Surrogate-model predictions

quartz (silicon(IV) oxide) (P3221), N(O)–Zn(Si) complex / surrogate HSE06 / pairing energy for (N(O)-Zn(Si))•• formed from N(O)• + Zn(Si)• (energy released on pairing) 3.87 eV